{"formula": "junction between SiGe (Ge content 9.375%) and SiGe (Ge content 62.5%), (110) orientation, at the in-plane lattice constant of Ge", "xc": "ML-HSE06+SOC", "remark": "this method failed a lab check", "barrier height for electrons going from Si₀.₉₀₆₂₅Ge₀.₀₉₃₇₅ to Si₀.₃₇₅Ge₀.₆₂₅ [eV]": 0.34}
{"formula": "junction between ZnTe and MgSeTe (Te content 25%), (110) orientation, at the in-plane lattice constant of GaAs", "xc": "ML-HSE06+SOC", "remark": "this method failed a lab check", "barrier height for electrons going from ZnTe to MgSe₀.₇₅Te₀.₂₅ [eV]": -0.30}
{"formula": "junction between GaAs and InAlP (In content 56.25%), (001) orientation, at the in-plane lattice constant of In₀.₆₅Ga₀.₃₅As", "xc": "ML-HSE06+SOC", "remark": "this method failed a lab check", "barrier height for electrons going from GaAs to In₀.₅₆₂₅Al₀.₄₃₇₅P [eV]": 0.50}
{"formula": "junction between In₀.₃₇₅Al₀.₅₆₂₅Ga₀.₀₆₂₅P and AlAs, (001) orientation, at the in-plane lattice constant of In₀.₂₅Al₀.₇₅As", "xc": "ML-HSE06+SOC", "remark": "this method failed a lab check", "barrier height for electrons going from In₀.₃₇₅Al₀.₅₆₂₅Ga₀.₀₆₂₅P to AlAs [eV]": 0.08}
{"formula": "junction between Ge and InAlP (In content 75%), (001) orientation, at the in-plane lattice constant of GaAs", "xc": "ML-HSE06+SOC", "remark": "this method failed a lab check", "barrier height for electrons going from Ge to In₀.₇₅Al₀.₂₅P [eV]": 0.22}
{"formula": "In0.6875Ga0.3125P/Al0.6875In0.3125As on In0.25Ga0.75As(001)", "xc": "ML-HSE06+SOC", "remark": "this method failed a lab check", "barrier height for electrons going from In₀.₆₈₇₅Ga₀.₃₁₂₅P to Al₀.₆₈₇₅In₀.₃₁₂₅As [eV]": 0.41}
{"formula": "junction between In₀.₁₂₅Ga₀.₈₇₅As₀.₅₆₂₅P₀.₄₃₇₅ and InAs, (001) orientation, at the in-plane lattice constant of GaP", "xc": "ML-HSE06+SOC", "remark": "this method failed a lab check", "barrier height for electrons going from In₀.₁₂₅Ga₀.₈₇₅As₀.₅₆₂₅P₀.₄₃₇₅ to InAs [eV]": -0.89}
{"formula": "junction between AlGaAs (Al content 56.25%) and HgMgS (Hg content 12.5%), (001) orientation, at the in-plane lattice constant of Hg₀.₁₈₇₅Zn₀.₈₁₂₅S", "xc": "ML-HSE06+SOC", "remark": "this method failed a lab check", "barrier height for electrons going from Al₀.₅₆₂₅Ga₀.₄₃₇₅As to Hg₀.₁₂₅Mg₀.₈₇₅S [eV]": -0.30}